A fitted model's guesses for materials that may not exist

InAlP2(001) covered by Ru2Si | ML-r2SCAN with HSE06 band edges (remark: this method failed a lab check) | Φ_Bn 1.10 eV